Task: estimate the ML-r2SCAN+rVV10 result for amorphous Si0.62Hf0.38O1.263N0.491 (remark: a learned potential made the glass).
Answer: density 5.27 g/cm³

Q: What does ML-r2SCAN+rVV10 give for amorphous Zr55La45 oxide (remark: a learned potential made the glass)?
A: The density is 5.84 g/cm³.

Q: What does ML-r2SCAN+rVV10 give for amorphous Hf0.67Ge0.33O1.607N0.262 (remark: a learned potential made the glass)?
A: The density is 7.95 g/cm³.

Task: estimate the ML-r2SCAN+rVV10 result for amorphous 61.2Ta2O5–34.7ZrO2–4.1Na2O (mol%) (remark: a learned potential made the glass).
Answer: density 7.11 g/cm³

Q: What does ML-r2SCAN+rVV10 give for amorphous 70.2HfO2–25.1ZnO–4.7Al2O3 (mol%) (remark: a learned potential made the glass)?
A: The density is 8.39 g/cm³.

Task: estimate the ML-r2SCAN+rVV10 result for amorphous Sb48In4Se48 (remark: a learned potential made the glass).
Answer: density 5.50 g/cm³

Task: estimate the ML-r2SCAN+rVV10 result for amorphous 75Al2O3–25Na2O (mol%) (remark: a learned potential made the glass).
Answer: density 2.78 g/cm³

Task: estimate the ML-r2SCAN+rVV10 result for amorphous Ga21Lu7Se72 (remark: a learned potential made the glass).
Answer: density 4.90 g/cm³